Approximate values from a learned model for possibly hypothetical materials

Calculations on the (110) surface of Zn2GaPdTe2S2 [C2] with ML-r2SCAN meta-GGA yield an E_surf of 0.38 J m-2.
With ML-r2SCAN+rVV10, we obtain for an Al2Ge7Se(112) slab [#119] an E_surf of 1.09 J m-2.